A fitted model's guesses (not calculations)

crystal	space group	case	theory	workfunction [eV]
Pt2W3Si10 (platinum tungsten silicide)	C2/m	(151) surface	ML-r²SCAN	4.76
Yb-Au-In compound YbAuIn	P-43m	(310) surface	ML-r²SCAN	3.60